Estimates from a network trained on simulations for materials that may not exist

monoclinic Na2Re3Se6 [C2/c]; ML-r2SCAN shifted to the HSE06 gap; optical constant n at 589 nm: 3.61
monoclinic LaNb3O9 [C2/m]; ML-r2SCAN shifted to the HSE06 gap; optical constant n at 589 nm: 2.33
cubic Na3AuO [Pm-3m]; ML-r2SCAN+rVV10 shifted to the HSE06 gap; optical constant n at 589 nm: 2.86
monoclinic CsLiScF5 [C2/c]; ML-r2SCAN shifted to the HSE06 gap; optical constant n at 589 nm: 1.46
ReC4O4Cl [P21/c]; ML-r2SCAN shifted to the HSE06 gap; optical constant n at 589 nm: 2.00
rhombohedral Be4VAsP2O14 [R-3]; ML-r2SCAN shifted to the HSE06 gap; optical constant n at 589 nm: 1.69
monoclinic Sr2KBiO6 [P21/c]; ML-r2SCAN shifted to the HSE06 gap; optical constant n at 589 nm: 1.95
TlPaCl5 [C2/c]; ML-r2SCAN+rVV10 shifted to the HSE06 gap; optical constant n at 589 nm: 1.82
tetragonal Rb2Nd2Be4Si3O14 [P-421m]; ML-r2SCAN shifted to the HSE06 gap; optical constant n at 589 nm: 1.72
triclinic C12H17Cl2NO4 [P-1]; ML-r2SCAN+rVV10 shifted to the HSE06 gap; optical constant n at 589 nm: 1.73
cubic Rb6Ba4Ag12Se13 [Im-3]; ML-r2SCAN+rVV10 shifted to the HSE06 gap; optical constant n at 589 nm: 2.70
triclinic YGdO2I2 [P-1]; ML-r2SCAN+rVV10 shifted to the HSE06 gap; optical constant n at 589 nm: 2.10
orthorhombic LaTiSbS6 [Pnma]; ML-r2SCAN+rVV10 shifted to the HSE06 gap; optical constant n at 589 nm: 3.63
hexagonal Cs2NaBi [P63/mmc]; ML-r2SCAN+rVV10 shifted to the HSE06 gap; optical constant n at 589 nm: 2.95
monoclinic RbKMnBr4 [C2/c]; ML-r2SCAN+U+rVV10 shifted to the HSE06 gap; optical constant n at 589 nm: 1.73
trigonal VCo2Hg2OsBr14 [P-31m]; ML-r2SCAN+U+rVV10 shifted to the HSE06 gap; optical constant n at 589 nm: 2.29